These calculated values have been blurred a little, so none is exact

| Crystal | Symmetry | System | Theory | Remark | Result |
|---|---|---|---|---|---|
| monoclinic HfO2 | P21/c | sulfur on the oxygen site beside niobium on the hafnium site | approximate HSE06 | Nb_Hf–S_O(+7) may not be converged; a level of Nb_Hf–S_O may be missing | thermodynamic +7/+5 level above the valence band 0.06 eV |
| wurtzite GaN | P63mc | Ca_Ga-F_N complex | approximate HSE06 | - | energy of the +1/-1 transition above the valence band top 3 eV |
| 4H-SiC | - | silicon-on-carbon antisite defect paired with vanadium replacing silicon | approximate HSE06 hybrid DFT | - | binding energy (positive if they attract) (Fermi level at the conduction band's bottom) 0.3 eV |
| silicon | - | B substituting for Si paired with C at a Si site | approximate HSE06 | - | Fermi-level-dependent binding energy at mid-gap -1.31 eV |
| sapphire (Al2O3) | - | nearest-neighbor pair of an Al vacancy and substitutional Hf on the Al sublattice | approximate HSE06 | - | transition level above valence band (-2/-3) 8.3 eV |
| 2H-MoS2 | P63/mmc | P on S's site next to Re on Mo's site | approximate HSE06 | the donor level of Re_Mo is probably too deep | pair binding energy (P_S(-1) + Re_Mo(+1) → P_S–Re_Mo(0)) 0.63 eV |
| bixbyite Y2O3 | - | complex of the Hf_Y substitutional defect and a single Zr atom replacing Y at nearest-neighbour separation | approximate HSE06 | - | complex binding energy, Hf_Y(0) + Zr_Y(-1) → Hf_Y–Zr_Y(-1) -0.1 eV |
| bixbyite In2O3 | Ia-3 | carbon replacing an oxygen atom next to a silicon atom occupying an indium site | approximate HSE06 | C_O–Si_In(+5) has rearranged away from the named sites; C_O–Si_In(+5) may not be converged; C_O–Si_In(+4) has rearranged away from the named sites | E(+5/+4) − E_VBM 2.27 eV |
| Hf0.5Zr0.5O2 in hafnia's polar orthorhombic form, with Hf and Zr in alternate (001) planes | - | Si at a Hf site beside a La atom occupying a Zr site | approximate HSE06 | the host may rearrange around La_Zr–Si_Hf(+1); the host may rearrange around La_Zr–Si_Hf(+2) | transition level above valence band (+2/+1) 0.24 eV |